# A fitted model's guesses for materials that may not exist (not calculations)

Compound & Space group & System & Method & Remark & E(+/0) - E$_{VBM}$ [eV] \\
\hline
LuTaO4 & P2/c & Ga on Ta's site & ML-DD-RSH-CAM & further charges may be stable & 1.62 \\